Predictions of a model fitted to DFT for real and hypothetical materials (not first-principles results).

We ran ML-r²SCAN on rhombohedral YRu4Ga3 (R-3m) and found that its free-carrier plasma frequency is 4.1 eV.

When tetragonal Sr2Ni3BeAs4 (P-4m2) is calculated with ML-r²SCAN, the free-carrier plasma frequency is 3.6 eV.

We ran ML-r²SCAN on tetragonal La2Hf10Fe3Pt4 (I4) and found that its free-carrier plasma frequency is 2.0 eV.

We ran ML-r²SCAN on tetragonal MgTi2V (P4/mmm) and found that its free-carrier plasma frequency is 2.6 eV.

We ran ML-r²SCAN on orthorhombic Ba3Sr12Zn36Pd5 (Fmm2) and found that its free-carrier plasma frequency is 2.8 eV.

When orthorhombic Th3UCu16Ag3Au (I222) is calculated with ML-r²SCAN, the free-carrier plasma frequency is 2.6 eV.

We ran ML-r²SCAN on rhombohedral Al6C3N2 (R-3m) and found that its free-carrier plasma frequency is 1.1 eV.

We ran ML-r²SCAN on cubic Ti3Mn2Al2Ir (Pm-3n) and found that its free-carrier plasma frequency is 2.2 eV.

We ran ML-r²SCAN on hexagonal Sc5V39Pd10Au4 (P-6m2) and found that its free-carrier plasma frequency is 1.6 eV.

We ran ML-r²SCAN on cubic Y12Co6Ag (Im-3) and found that its free-carrier plasma frequency is 1.5 eV.

When TiNi6Al5 (Cmmm) is calculated with ML-r²SCAN, the free-carrier plasma frequency is 4.2 eV.

We ran ML-r²SCAN on monoclinic YBiZn11 (C2/m) and found that its free-carrier plasma frequency is 4.9 eV.

When tetragonal BaSr2Hf6SbN6 (P4/mmm) is calculated with ML-r²SCAN+rVV10, the free-carrier plasma frequency is 3.0 eV.

When orthorhombic Si5NiRu6 (Immm) is calculated with ML-r²SCAN, the free-carrier plasma frequency is 4.3 eV.

We ran ML-r²SCAN on HfIn5As4Pd18 (R-3m) and found that its free-carrier plasma frequency is 3.1 eV.

We ran ML-r²SCAN on orthorhombic Zr4SiC2 (Cmcm) and found that its free-carrier plasma frequency is 3.2 eV.

When monoclinic Y4Ru2Ga5 (P2/m) is calculated with ML-r²SCAN, the free-carrier plasma frequency is 3.7 eV.

When monoclinic La16Fe3NiPd2 (C2/m) is calculated with ML-r²SCAN, the free-carrier plasma frequency is 1.8 eV.

When orthorhombic Sm4EuNi3C (Cmcm) is calculated with ML-r²SCAN, the free-carrier plasma frequency is 1.9 eV.

When orthorhombic CoZn2Rh (Ama2) is calculated with ML-r²SCAN, the free-carrier plasma frequency is 4.1 eV.

We ran ML-r²SCAN on tetragonal Nb4VCo (P4/mmm) and found that its free-carrier plasma frequency is 5.0 eV.

We ran ML-r²SCAN on Sr2Pd2Pt2P3 (I-4m2) and found that its free-carrier plasma frequency is 3.3 eV.

When tetragonal Mn2PtCu (I-4m2) is calculated with ML-r²SCAN, the free-carrier plasma frequency is 3.8 eV.

We ran ML-r²SCAN on tetragonal CoNi2Pd (P4/mmm) and found that its free-carrier plasma frequency is 6.7 eV.